Crystal, Space group, System, Method, Formation energy E_f [eV]
ScIrSn, #62, "neutral Va_{Ir} defect, Ir-rich regime", ML-r2SCAN, 1.7
BaScCo₄P₄, #6, "neutral Va_{Co} defect, Co-rich regime", ML-r2SCAN, 0.8
HgTi₂Se₄, #12, "neutral Va_{Hg} defect, Hg-rich regime", ML-r²SCAN+rVV10, 0.3
Ir6GaS, C2/m, "neutral Ir vacancy, Ir-rich", ML-r2SCAN, 0.6